Values estimated by a neural network for real and hypothetical materials (not first-principles results)

| Crystal | Space group | Case | Theory | Result |
|---|---|---|---|---|
| K2GeW3O12 | C2 | - | ML-r2SCAN shifted to the HSE06 gap | threshold energy for direct absorption of 10 per micrometer 4.78 eV |
| MgAlAsO | P6_3mc | - | ML-r²SCAN | ⟨ħω_LO⟩ 54.1 meV |
| NiGa2 | Pa-3 | - | ML-r2SCAN+rVV10 | ρ 7.64 g/cm³ |
| Sc4GePSe2 | P2/m | - | ML-r²SCAN | interband ε2 averaged over 800–2500 nm 4.8 |
| YMg2P2 | P-3m1 | - | ML-r²SCAN | stiffness matrix element C13 40 GPa |
| CaGa2As2 | R-3m | - | ML-r²SCAN | stiffness matrix element C13 32 GPa |
| Pd5SnSb | P4/mmm | neutral Pd vacancy, Pd-rich | ML-r²SCAN | Δμ_tot 0.00 μ_B |
| C12H10O4PbN2 | C2/c | - | ML-r2SCAN+rVV10 shifted to the HSE06 gap | optical birefringence at 589 nm 0.33 |